* B2 Cu3 Sc1 (space group Immm): ML-DFT (r2SCAN) lowest plasmon 16.5 eV
* Cu(001) on Ti-ended CaTiO3(010) (orthorhombic perovskite structure): ML-r2SCAN+rVV10 spacing 1.85 Å